Surrogate-model predictions

[ML-predicted hybrid DFT (HSE06)] zinc-blende indium phosphide (space group F-43m), zirconium-for-indium substitution neighboring an interstitial vanadium atom (remark: shallow levels aren't counted): E(3+/2+) - E_VBM = 0.35 eV
[ML-estimated hybrid DFT (HSE06)] ZrSiO4 (zirconium silicate) (space group I4_1/amd), fluorine-for-oxygen substitution neighboring an interstitial carbon atom (remark: shallow levels aren't counted): E(4+/3+) - E_VBM = 1.44 eV
[surrogate hybrid DFT (HSE06)] monoclinic ZrO2 (space group P21/c), Mg on Zr's site next to Te on O's site (remark: shallow levels aren't counted): E(0/2−) - E_VBM = 2.53 eV
[ML-hybrid DFT (HSE06)] α-alumina (space group R-3c), strontium-for-aluminum substitution neighboring a zinc-for-aluminum substitution (remark: shallow levels aren't counted): E(2+/+) - E_VBM = 0.41 eV
[surrogate hybrid DFT (HSE06)] wurtzite aluminum nitride, chlorine-for-nitrogen substitution neighboring a sodium-for-aluminum substitution: E_bind for Cl(N)[2+] + Na(Al)[0] → (Cl(N)–Na(Al))[2+] (energy cost of separating the pair) = 1.19 eV
[surrogate hybrid DFT (HSE06)] diamond cubic silicon (space group Fd-3m), interstitial copper atom neighboring an interstitial manganese atom: E_bind for Cu(i)[+] + Mn(i)[0] → (Cu(i)–Mn(i))[+] (energy cost of separating the pair) = 0.54 eV
[ML-hybrid DFT (HSE06)] wurtzite zinc oxide (space group P6_3mc), carbon-for-oxygen substitution neighboring an interstitial sodium atom: E_bind for p-type limit, EF = Ev (energy cost of separating the pair) = -1.2 eV
[ML-hybrid DFT (HSE06)] beta-gallium oxide, calcium-for-gallium substitution neighboring a phosphorus-for-gallium substitution: E_bind for EF = Ev + Eg/2 (energy cost of separating the pair) = 1.12 eV
[ML-estimated hybrid DFT (HSE06)] low quartz (silica), sodium-for-silicon substitution neighboring an interstitial iron atom: E_bind for Na(Si)[−] + Fe(i)[+] → (Na(Si)–Fe(i))[0] (energy cost of separating the pair) = 3.57 eV
[estimated hybrid DFT (HSE06)] β-silicon carbide, germanium-for-silicon substitution neighboring a scandium-for-silicon substitution: E_bind for n-type limit, EF = Ec (energy cost of separating the pair) = -0.07 eV
[surrogate hybrid DFT (HSE06)] α-quartz germanium dioxide (space group P3_121), indium-for-germanium substitution neighboring an interstitial fluorine atom (remark: shallow levels aren't counted): E(−/2−) - E_VBM = 2.86 eV
[ML-estimated hybrid DFT (HSE06)] hexagonal boron nitride, phosphorus-for-boron substitution neighboring an interstitial manganese atom: E_bind for P(B)[+] + Mn(i)[+] → (P(B)–Mn(i))[2+] (energy cost of separating the pair) = -0.09 eV
[estimated hybrid DFT (HSE06)] Si2N2O (disilicon dinitride oxide) (space group Cmc2_1), nitrogen monovacancy neighboring an interstitial sodium atom: E_bind for EF = Ev + Eg/2 (energy cost of separating the pair) = 1.92 eV
[ML-estimated DFT (r2SCAN)] zinc-blende gallium phosphide, diffusion of the N(P)-V(P) complex, triply negative: migration barrier = 2.78 eV
[ML-estimated hybrid DFT (HSE06)] hexagonal gallium nitride, cadmium-for-gallium substitution neighboring an interstitial chlorine atom (remark: shallow levels aren't counted): E(0/−) - E_VBM = 2.83 eV
[ML-estimated hybrid DFT (HSE06)] rhombohedral lanthanum aluminate, hafnium-for-aluminum substitution neighboring a zinc-for-aluminum substitution (remark: shallow levels aren't counted): E(2+/+) - E_VBM = 0.3 eV